| formula | symmetry | functional | predicted band gap [eV] |
|---|---|---|---|
| Ba2SrFeO6 | Fm-3m | ML-HSE06 hybrid DFT | 0.00 |